Output of a DFT surrogate for possibly hypothetical materials (not calculations).

When Lu2AgC (P63/mmc) is calculated with ML-DFT-r2SCAN, the predicted bandgap energy is 0.00 eV.
We ran ML-DFT-r2SCAN on the interface between NiZn and O-terminated diamond (001) and found that its interfacial energy is -1.86 J/m^2.
We ran ML-DFT-r2SCAN on the interface between Nb₃Au₂ and diamond (110) and found that its interfacial energy is 3.40 J/m^2.
When Ni (001)/LaB₆ (111) is calculated with ML-r2SCAN+rVV10 (remark: this method failed a lab check), the ideal work of separation is 3.13 J/m^2.
When Cr on Li's site in LiZnGaAs2 (Fdd2) is calculated with an ML model of the study of a defect (r2SCAN, against HSE06's band edges) (remark: further charges may be stable), the mid-gap defect formation energy in the most favourable chemical-potential limit is 0.99 eV.
When SrFe₂O(BO₃)₂ (No. 155) is calculated with ML-r2SCAN+U and HSE06, the electronic part of the relative permittivity (ε_el) is 2.75.
When a neutral N vacancy in Be2InAsN4 (P422) (N-rich) is calculated with ML-DFT-r2SCAN, the formation enthalpy is 1.61 eV.
When the (10-14) surface of HfVN2 (R-3m) is calculated with ML-DFT-PBEsol, the work function φ is 2.58 eV.
When Au₇Ge₂ (No. 162) is calculated with ML-DFT-r2SCAN, the E_f is 0.12 eV atom⁻¹.
We ran ML-r2SCAN+rVV10 with HSE06 band edges on the orthorhombic KAuO₂ (010)/cubic BaSnO₃ (110) heterojunction and found that its valence band offset (KAuO₂ relative to BaSnO₃) is 2.03 eV.
When Sr₂CaHf₂O₇ (No. 2) is calculated with ML-DFT-HSE06, the electronic part of the relative permittivity (ε_el) is 3.72.
When In0.4375Al0.5Ga0.0625Sb/GaAs0.0625Sb0.9375 on InAs(001) is calculated with ML-HSE06 with spin–orbit coupling (remark: this method failed a lab check), the conduction band offset (GaAs₀.₀₆₂₅Sb₀.₉₃₇₅ relative to In₀.₄₃₇₅Al₀.₅Ga₀.₀₆₂₅Sb) is -0.42 eV.
We ran ML-DFT-r2SCAN on Sr–Si–La–O glass (28.5 at.% Sr, 9.2 at.% Si, 6.1 at.% La and 56.1 at.% O) (remark: a learned potential made the glass) and found that its form. energy is -3.16 eV atom⁻¹.
When the In₀.₁₂₅Ga₀.₈₇₅As₀.₁₂₅Sb₀.₈₇₅/InₓAl₁₋ₓSb (x = 0.125) interface, (001) orientation, at the in-plane lattice constant of In₀.₃₁₂₅Al₀.₆₈₇₅Sb is calculated with ML-HSE06 with spin–orbit coupling (remark: this method failed a lab check), the conduction band offset (In₀.₁₂₅Al₀.₈₇₅Sb relative to In₀.₁₂₅Ga₀.₈₇₅As₀.₁₂₅Sb₀.₈₇₅) is 0.90 eV.
We ran ML-DFT-r2SCAN on a single manganese impurity atom in W (No. 223) and found that its solution energy E_sol (elemental solute reference) is 0.48 eV.
When the (0001) surface plane of MoSi₂P₄ (No. 160) is calculated with ML-RPBE, the RPBE adsorption energy of CO is 0.09 eV.
We ran ML-r2SCAN+rVV10 on In–Ga–Sn–O glass (25.9 at.% In, 9.8 at.% Ga, 3.5 at.% Sn and 60.7 at.% O) (remark: a learned potential made the glass) and found that its tensile modulus is 112 GPa.
When Ba2GdTaO6 (Cc) is calculated with ML-DFT-r2SCAN, the effective mass of holes is 3.3 m_e.
We ran ML-r2SCAN+rVV10 on SnTaSe₄ (No. 15) and found that its predicted bandgap energy is 0.00 eV.
When Si–Mg–Ta–O glass (20 at.% Si, 11.7 at.% Mg, 4.7 at.% Ta and 63.6 at.% O) is calculated with ML-DFT-HSE06 (remark: a learned potential made the glass), the predicted electronic gap counting tail states is 5.26 eV.
We ran ML-r2SCAN+rVV10 with HSE06 band edges on the rhombohedral Al₂O₃ (01-12)/orthorhombic YCuS₂ (100) heterojunction and found that its valence band offset (Al₂O₃ relative to YCuS₂) is -3.12 eV.
When Mn on Al's site in Al2SiO5 (Pnnm) is calculated with ML-DD-RSH-CAM (remark: further charges may be stable), the trap level E_t − E_v (0/−1) is 5.52 eV.
When the crystalline Zr₃NbN₄–HfSiO₄ interface is calculated with ML-DFT-r2SCAN (remark: a learned potential made the glass; this method failed a lab check), the effective work function is 3.71 eV.
We ran ML-DFT-r2SCAN on Zr solute in Ni at 500 K and found that its free energy of grain boundary segregation is -1.15 eV.